Machine-learning estimates, not calculations

Pnma TiB (101) on a Fd-3m LuIr2 (111) substrate
functional: surrogate r²SCAN+rVV10
W_sep: 4.85 J m-2

Pm-3m VRh3 (100) on a Fm-3m NiSi2 (111) substrate
functional: surrogate r²SCAN+rVV10
W_sep: 4.19 J m-2